Machine-learning estimates, not calculations

According to ML-estimated HSE06, the complex formed by a substitutional iron impurity at the zirconium site and a substitutional titanium impurity at the hafnium site in ZrHfO4 [Pc, No. 7] (alloy in an ordered configuration) (remark: shallow levels aren't counted) has a transition level above valence band (-1/-2) of 3.21 eV.

At the ML-predicted HSE06 level, the complex formed by a substitutional fluorine impurity at the oxygen site and a substitutional niobium impurity at the aluminum site in theta-Al2O3 [C2/m, No. 12] (remark: shallow levels aren't counted) shows a transition level above valence band (+3/+2) of 2.6 eV.

According to ML-predicted HSE06, the complex formed by a substitutional nitrogen impurity at the oxygen site and interstitial oxygen in low quartz (SiO2) has a binding energy (positive if they attract) (between neutral defects) of 2.02 eV.

According to ML-predicted HSE06, the complex formed by a substitutional sulfur impurity at the oxygen site and a substitutional yttrium impurity at the hafnium site in monoclinic HfO2 [P21/c, No. 14] has a binding energy (positive if they attract) (S_O(+2) + Y_Hf(-1) → S_O–Y_Hf(+1)) of 0.74 eV.